1. tetragonal Ca4In2Si3Ag13 (space group P4/mbm): ML-r2SCAN meta-GGA average imaginary part of the interband relative permittivity (800–2500 nm) 38
2. Mg3GeAsPRh3 (space group P-62m): ML-r2SCAN meta-GGA average imaginary part of the interband relative permittivity (800–2500 nm) 21